Estimates, from a fitted model

# ML-estimated formation enthalpy [eV/atom]; ML-estimated volume per atom V₀ [Å³ per atom]
Co4 Pu1 -0.15 13.70
Cr2 Np1 0.06 16.05
Lu2 Nb2 O14 Po3 -2.4 13.48
ThTa2O9 (Pbca) -2.9 14.85
Ag1 Th1 -0.16 25.2
Np2 O3 (#164) -3.4 14.83
protactinium tetrafluoride (#141) -4.0 14.22
Rb4EuPaO6 -2.8 19.43
SrCaUH$_{24}$C$_3$O$_{23}$ -1.5 9.88
Pd5 Th1 -0.62 17.37
K1 S3 U1 -1.7 26.4
F2 Ga2 O4 Th1 -3.1 12.17
Th1 U1 -0.04 27.0
Cu3 Th1 -0.19 17.35
Cd3 U1 (#166) -0.07 23.1